Learned estimates of DFT results for real and hypothetical materials (not calculations)

As2S3 (space group R-3m, rhombohedral), sulfur vacancy hopping, ion charge: -2, path: the easiest by ML-r²SCAN+rVV10 on a learned potential's paths → E_mig 0.6 eV
Cu3VSe2S2 (space group Cmm2, orthorhombic), (001) slab by ML-r²SCAN+D4 → surface energy γ 0.6 J m⁻²
K2Ni2TeO6 (space group P2_1, monoclinic) by ML-r²SCAN+U → modulus of rigidity (G) 41 GPa
NaSbIr2O6 (space group C2/c, monoclinic) by ML-r²SCAN → predicted VBM–CBM gap 0.9 eV
SrZnGa2Ge (space group Imm2, orthorhombic) by ML-r²SCAN → heat of formation -0.4 eV per atom
LaAl0.25Sc0.75O3/SrZr0.5Hf0.5O3 on Sr0.5Pb0.5Hf0.25Ti0.75O3(001) by an ML model of a dielectric-dependent hybrid + spin-orbit coupling (remark: this method failed a lab check) → valence-band edge of LaAl0.25Sc0.75O3 above that of SrZr0.5Hf0.5O3 0.6 eV
MgZr2Y2 (space group P4/mbm, tetragonal), (210) slab by ML-r²SCAN → workfunction 3.4 eV
ZnScInS3 (space group Cmcm, orthorhombic) by ML-r²SCAN → static εr 42